Neural-network predictions for real and hypothetical materials

With ML-r2SCAN meta-GGA, we obtain for tellurium in copper at 700 K a grain boundary segregation free energy of -0.9 eV.
Calculations on YNiWO6 in Pna21 with ML-r2SCAN+U yield an incompressibility of 164 GPa.
With ML-r2SCAN, quasi-harmonic to first order, we obtain for Zn2SiO4 in Fddd a direction-averaged linear expansion coefficient αL(300 K) computed with the r2SCAN functional of 4 ×10⁻⁶ K⁻¹.
With an ML model of a dielectric-dependent hybrid + spin-orbit coupling, we obtain for the β-Ga0.5Al1.5O3–β-Ga2O3 heterointerface on a (010) β-Ga2O3 substrate (remark: this method failed a lab check) a VBM of β-Al1.5Ga0.5O3 relative to β-Ga2O3 of -0.1 eV.
Calculations on Ca6Ni2In in Immm with ML-r2SCAN meta-GGA yield an intrinsic resistivity at 300 K of 58 μΩ cm.
Calculations on TcIr2N(112) in I-4m2 with ML-r2SCAN meta-GGA yield an E_surf of 2.1 J m⁻².
With ML-r2SCAN+rVV10 with HSE06 band edges, we obtain for the Al2SiO5(001)–CuPd(110) interface an electron barrier height of 3.9 eV.
With ML-r2SCAN meta-GGA, we obtain for AgMnO4(103) in I41/a a valence band maximum below the vacuum level of 7.3 eV.